All values below are estimates from a machine-learned model of what the named method would give, not calculations or measurements. Some random noise has been added.

In estimated HSE06, the total binding energy (energy released on assembling the neutral cluster from isolated neutral defects) associated with a cluster of one Mg and two Te substituted next to a vacancy in silicon is 7.9 eV.
The estimated HSE06 number for the trapping energy (energy released when the neutral cluster binds one more neutral interstitial) of the vacancy-dopant cluster Zn3V in Si (Fd-3m) after capturing one Na atom in an interstitial position is 2.9 eV.
The neutral-pair binding energy for the nearest-neighbour configuration of P on a host lattice site and the Ni-on-Ge substitution in germanium, according to estimated HSE06, is about 1.83 eV.
Modelling an interstitial B atom trapped by a vacant site bordered by three P in substitutional positions in silicon with estimated HSE06, one finds that the capture energy (drop in energy on adding one neutral interstitial to the neutral cluster) is 4.8 eV.
The entry for an extra Cu atom between lattice sites added to the vacancy-dopant cluster TeV in Si records the estimated HSE06 neutral-interstitial binding energy as 3.47 eV.
